These calculated values have been blurred a little, so none is exact

m-ZrO2, carbon-yttrium pair (C_{O}–Y_{Zr})
functional: approximate HSE
(2+/0) CTL below the CBM: 1.92 eV